Estimates, from a fitted model

For each compound: ML-estimated bandgap [eV]; ML-estimated static dielectric constant; ML-estimated energy of formation [eV/at.]; ML-estimated bulk modulus [GPa]
Mn₀.₄₃Zn₀.₅₇GeN₂ | 2.68, 10.4, -0.40, 172
K2Be3Se4 | 3.56, 8.2, -1.1, 32.1
Na₀.₁₂Li₁.₈₈NiSn₃S₈ | 1.34, 14.1, -0.73, 49.6
As₀.₄₈Ru₀.₅₂O₂ | 1.14, 11.2, -1.2, 116
K₂SrSiSe₄ | 3.26, 9.1, -1.4, 23.7
Gd₂GeI₆Pb₂ | 1.66, 19.2, -1.1, 22.6
LuTa₄HS₁₂ | 1.34, 22.3, -1.1, 42.9
Na₁₈KMn₃In₅Se₂₀ | 2.30, 9.1, -1.1, 27.6
ordered Ti₀.₂₅Zr₀.₇₅S₂ | 1.20, 61, -1.7, 40.4
NaInW₂O₆ | 1.13, 15.8, -2.0, 156
Co₀.₈₁Ba₀.₁₉O | 1.77, 12.8, -1.6, 93
Sr2CaMo0.96Ta0.04O6 | 2.73, 19.9, -2.9, 121
KSb₃Se₅ | 1.28, 36.9, -0.46, 22.5
Rb₂TeF₆ | 5.00, 7.2, -2.6, 19.2
RbTaSeSO₇ | 4.14, 17.8, -2.0, 32.1
Cs₄P₂PdS₈ | 2.12, 6.7, -1.0, 14.9